# Values estimated by a neural network (not first-principles results)

| formula | symmetry | system | functional | remark | result |
|---|---|---|---|---|---|
| VP4 contact on AlGaN2(0001) | - | - | ML-DFT-r2SCAN | - | interface energy 1.62 J/m² |
| Sr5Sn2O9 | No. 136 | (103) facet | ML-DFT-r2SCAN | - | surface energy 1.12 J/m² |
| amorphous Zr69Ba21Ti10 oxide | - | - | ML-DFT-r2SCAN | a learned potential made the glass | static relative permittivity εr 20.3 |
| VBMoO7 | No. 10 | (100) facet | ML-r2SCAN+rVV10 | - | ionization potential 8.58 eV |
| K24Ir8O33 | Amm2 | - | ML-r2SCAN, without spin-orbit coupling, over all directions | - | conduction-band effective mass 18.8 m_e |
| Zn(HTeO4)2 | No. 14 | - | ML-DFT-HSE06 | - | electronic contribution to the dielectric constant 3.34 |
| Zr3Pt on amorphous Al2O3, with 2 O/nm² at the interface | - | - | ML-DFT-r2SCAN | a learned potential made the glass | ideal work of separation with unrelaxed surfaces 3.30 J/m² |
| Pd3Pt2Mo | No. 1 | (10-1) facet | ML-DFT-r2SCAN | - | work function φ 4.89 eV |
| tellurium (Te) | No. 166 | Ba as a dilute alloying solute | ML-r2SCAN+rVV10 | - | heat of solution with respect to the pure elemental solute -2.77 eV |
| hexagonal HfB2(0001) contact to hexagonal MoS2(0001) | - | - | ML-r2SCAN+rVV10 with HSE06 band edges | this method failed a lab check | electron barrier height 0.63 eV |
| tetragonal Nb3Si2(100) on a tetragonal CdAs2(110) substrate | - | - | ML-r2SCAN+rVV10 | this method failed a lab check | W_sep 2.62 J/m² |
| P-3m1 PtSe2(0001) on Pnna BiNbO4(010) | - | - | ML-r2SCAN+rVV10 with HSE06 band edges | this method failed a lab check | electron barrier height 2.91 eV |
| Tb2O2Se | I4/mmm | - | ML-DFT-r2SCAN | 4f levels left out | estimated band gap Eg 2.63 eV |
| In2GaAlAs4 | No. 7 | (010) facet | ML-DFT-r2SCAN | - | ionization potential 5.21 eV |
| Zn2Ga7Pd2Au4 | No. 26 | (010) facet | ML-DFT-r2SCAN | - | work function φ 4.54 eV |
| Zr4SnC3 | No. 194 | (10-10) facet | ML-DFT-r2SCAN | - | work function φ 3.48 eV |
| Al3Lu on amorphous HfO2 | - | - | ML-DFT-r2SCAN | a learned potential made the glass; this method failed a lab check | effective work function of the metal on the dielectric 3.45 eV |
| Bi6O8S | No. 148 | - | ML-DFT-HSE06 | - | estimated band gap Eg 2.92 eV |
| GaSb–In0.0625Al0.25Ga0.6875Sb heterointerface on a (001) GaSb substrate | - | - | ML-HSE06 with spin–orbit coupling | this method failed a lab check | conduction band offset (In0.0625Al0.25Ga0.6875Sb relative to GaSb) 0.18 eV |
| LiBeP | P4/nmm | V on Li's site, in the growth that favours it most | ML-r2SCAN with HSE06 band edges | further charges may be stable | formation energy with the Fermi level at midgap 1.46 eV |
| Zn2Ge3O8 | No. 31 | (010) facet | ML-DFT-r2SCAN | - | ionization potential 7.24 eV |
| Be | P6/mmm | Be migration by the vacancy mechanism, path: the easiest | ML-r2SCAN on a learned potential's paths | - | migration barrier Em 0.87 eV |
| LuYMgS4 | No. 74 | - | ML-evGW0 | - | estimated band gap Eg 3.78 eV |
| β-In0.5Ga1.5O3/β-Al0.75In0.25GaO3 on β-Al0.5Ga1.5O3(−201) | - | - | an ML model of a dielectric-dependent hybrid with spin–orbit coupling | this method failed a lab check | conduction band offset (β-Al0.75In0.25GaO3 relative to β-In0.5Ga1.5O3) 0.73 eV |